According to ML-r2SCAN+rVV10 with HSE06 band edges, the BeO(10$\bar{1}$0) (P6$_{3}$mc)/Si(100) (Fd$\bar{3}$m) interface, fit 4 has a valence band discontinuity ΔE$_{v}$ (positive if higher in BeO) of -4.59 eV. At the ML-r2SCAN+rVV10 with HSE06 band edges level, the C(110) (Fd$\bar{3}$m)/BeO(10$\bar{1}$0) (P6$_{3}$mc) interface shows a valence band discontinuity ΔE$_{v}$ (positive if higher in C) of 2.51 eV. At the ML-r2SCAN+rVV10 with HSE06 band edges level, the Sb$_{2}$Se$_{3}$(100) (Pnma)/Ca$_{2}$Si(001) (Pnma) interface shows a valence band discontinuity ΔE$_{v}$ (positive if higher in Sb$_{2}$Se$_{3}$) of -0.96 eV. At the ML-r2SCAN+rVV10 with HSE06 band edges level, the BaTiO$_{3}$(210) (P4mm)/BaMg$_{2}$P$_{2}$(10$\bar{1}$1) (P$\bar{3}$m1) interface shows a valence band discontinuity ΔE$_{v}$ (positive if higher in BaTiO$_{3}$) of -2.48 eV. At the ML-r2SCAN+rVV10 with HSE06 band edges level, the Sr$_{2}$TiO$_{4}$(001) (I4/mmm)/ScN(100) (Fm$\bar{3}$m) interface shows a valence band discontinuity ΔE$_{v}$ (positive if higher in Sr$_{2}$TiO$_{4}$) of -2.24 eV. At the ML-r2SCAN+rVV10 with HSE06 band edges level, the WSe$_{2}$(0001) (P6$_{3}$/mmc)/KCl(100) (Fm$\bar{3}$m) interface, fit 2 shows a valence band discontinuity ΔE$_{v}$ (positive if higher in WSe$_{2}$) of 2.20 eV. At the ML-r2SCAN+rVV10 with HSE06 band edges level, the InP(110) (F$\bar{4}$3m)/Cu$_{2}$WS$_{4}$(001) (I$\bar{4}$2m) interface shows a valence band discontinuity ΔE$_{v}$ (positive if higher in InP) of 1.10 eV. According to ML-r2SCAN+rVV10 with HSE06 band edges, R-3 Y6WO12(11-20) on P63mc CdS(11-20) has a valence band discontinuity ΔE$_{v}$ (positive if higher in Y$_{6}$WO$_{12}$) of -0.39 eV. According to ML-r2SCAN+rVV10 with HSE06 band edges, the MoS$_{2}$(0001) (P6$_{3}$/mmc)/ZrO$_{2}$(110) (Fm$\bar{3}$m) interface has a valence band discontinuity ΔE$_{v}$ (positive if higher in MoS$_{2}$) of 0.81 eV. At the ML-r2SCAN+rVV10 with HSE06 band edges level, the Cu$_{2}$HgSiTe$_{4}$(103) (I$\bar{4}$2m)/Cu$_{3}$AsS$_{4}$(110) (Pmn2$_{1}$) interface shows a valence band discontinuity ΔE$_{v}$ (positive if higher in Cu$_{2}$HgSiTe$_{4}$) of 0.36 eV. At the ML-r2SCAN+rVV10 with HSE06 band edges level, the KZnF$_{3}$(100) (Pm$\bar{3}$m)/CeO$_{2}$(111) (Fm$\bar{3}$m) interface shows a valence band discontinuity ΔE$_{v}$ (positive if higher in KZnF$_{3}$) of -0.96 eV. At the ML-r2SCAN+rVV10 with HSE06 band edges level, the Cs$_{2}$ZrCl$_{6}$(100) (Fm$\bar{3}$m)/SrO(100) (Fm$\bar{3}$m) interface shows a valence band discontinuity ΔE$_{v}$ (positive if higher in Cs$_{2}$ZrCl$_{6}$) of -2.21 eV.